Surrogate-model predictions

Task: estimate the ML-predicted HSE06 result for the first-neighbour pair formed by In at a site normally held by Ga and Ag on the Ga sublattice in β-Ga2O3 (remark: shallow levels aren't counted).
Answer: ε(-1/-2) above the valence band maximum 1.95 eV

Task: estimate the ML-predicted r2SCAN result for C_O bound to a nearest-neighbour O vacancy with charge -2 in In2O3 (Ia-3) (bixbyite).
Answer: rate-limiting migration barrier 2.53 eV

Q: What does estimated r2SCAN give for mobile interstitial Si in charge state 0 in bulk 2H-WSe2?
A: The long-range migration barrier is 0.96 eV.

Q: What does ML-HSE06 give for the Sb_Si-Fe_i complex in diamond cubic Si (Fd-3m)?
A: The pair binding energy for a Fermi level at the valence band's top is -0.4 eV.

Q: What does ML-estimated HSE06 give for the Si_Y-Li_i pair in bixbyite Y2O3?
A: The binding energy (positive if they attract) (Si_Y(+2) + Li_i(+1) → Si_Y–Li_i(+3)) is 0.17 eV.

Q: What does estimated hybrid DFT (HSE06) give for migration of the vanadium interstitial in orthorhombic disilicon dinitride oxide (Cmc2<sub>1</sub>, orthorhombic) (q = +3)?
A: The migration barrier is 0.86 eV.

Q: What does estimated HSE06 give for substitutional Ti on the Zn site adjacent to the Fe-on-In substitution in InGaZnO4 (P2/m) (an ordered alloy)?
A: The binding energy (positive if they attract) (Fermi level at the conduction band's bottom) is 0.76 eV.

Q: What does estimated HSE06 give for Mo on Hf's site next to interstitial C in polar orthorhombic HfO2 (Pca21)?
A: The complex binding energy, Mo_Hf(-4) + C_i(-2) → Mo_Hf–C_i(-6) is 0.18 eV.

Task: estimate the surrogate HSE06 result for F at a site normally held by O immediately neighbouring one P atom in place of a host O atom in wurtzite ZnO.
Answer: binding energy, neutral complex from neutral partners 1.66 eV

Task: estimate the ML-estimated hybrid DFT (HSE06) result for a defect pair of substitutional C on the Si site and vanadium in an interstitial position in zincblende SiGe (an ordered alloy) (remark: shallow levels aren't counted).
Answer: charge-state transition level (+1/+2) referenced to the VBM 0.24 eV

Q: What does ML-HSE06 give for Ti_int carrying total charge 0 in 4H-SiC?
A: The migration barrier is 2.67 eV.

Q: What does ML-estimated HSE06 give for Be on the Al site next to a Re_Al substitution in θ-Al2O3 (C2/m)?
A: The energy released by the reaction Be_Al(-1) + Re_Al(0) → Be_Al–Re_Al(-1) is 0.18 eV.

Task: estimate the ML-HSE06 result for the nearest-neighbour configuration of one Be atom in place of a host Zr atom and one W atom in place of a host Hf atom in HfZrO4 (Pc) (an ordered alloy).
Answer: binding energy for Be_Zr(-2) + W_Hf(-3) → Be_Zr–W_Hf(-5) -0.48 eV

Task: estimate the ML-HSE06 result for a Si atom occupying a Ga site next to interstitial Mn in wurtzite GaN.
Answer: equilibrium binding energy at the conduction band's bottom 0.14 eV

Q: What does ML-estimated HSE06 give for a complex of silicon on the oxygen site and a chlorine atom at an interstitial site in rutile SnO2?
A: The binding energy with the Fermi level at mid-gap is 0.11 eV.

Q: What does ML-HSE06 give for the nearest-neighbour configuration of interstitial O and the F_i defect in monoclinic ZrO2 (P21/c)?
A: The binding energy in the neutral charge state is 0.46 eV.

Task: estimate the ML-predicted HSE06 result for the O_Si-Zr_Si pair in α-quartz SiO2.
Answer: pair binding energy at total charge +2 0.99 eV

Q: What does ML-predicted HSE06 give for substitutional C on the N site adjacent to Mo at a site normally held by Al in wurtzite AlN (P63mc)?
A: The neutral complex dissociation energy is 3.17 eV.

Task: estimate the ML-predicted r2SCAN result for P_i with charge +3 in YOF (R-3m) (rhombohedral).
Answer: diffusion barrier 1.52 eV

Task: estimate the ML-HSE06 result for the N_P-Ni_i pair in cubic InP (F-43m).
Answer: binding energy (positive if they attract) (Fermi level at mid-gap) 0.3 eV

Q: What does ML-estimated HSE06 give for one Co atom in an interstitial position paired with one P atom in place of a host C atom at nearest-neighbour distance in cubic diamond (C)?
A: The binding energy (positive if they attract) (P_C(0) + Co_i(-1) → P_C–Co_i(-1)) is 1.82 eV.

Task: estimate the ML-estimated HSE06 result for Zr on Sc's site next to interstitial Cr in bixbyite Sc2O3.
Answer: defect-pair binding energy for Zr_Sc(-1) + Cr_i(-1) → Zr_Sc–Cr_i(-2) 0.64 eV

Q: What does surrogate HSE06 give for the La_Ti-Fe_i complex in rutile TiO2?
A: The E_B (neutral) is 2.85 eV.

Task: estimate the ML-predicted HSE06 result for substitutional Ti on the Si sublattice beside an In_Hf substitution in hafnon (HfSiO4).
Answer: pair binding energy (In_Hf(-1) + Ti_Si(-2) → In_Hf–Ti_Si(-3)) -0.48 eV